# Neural-network predictions (not first-principles results)

Compound; Symmetry; Case; Functional; Remark; Result
(001)-oriented Sb(IrO3)Cl surface; No. 62; -; ML-r2SCAN+rVV10; -; ionization energy 6.18 eV
amorphous Ta96Sb4 oxide; -; -; ML-r2SCAN+rVV10; a learned potential made the glass; density 7.41 g/cm³
GePo; F-43m; -; ML-r2SCAN+rVV10; -; hole mass 0.222 m_e
Pd; P63/mmc; dilute Ru solute; ML-r2SCAN; -; heat of solution from its element 0.39 eV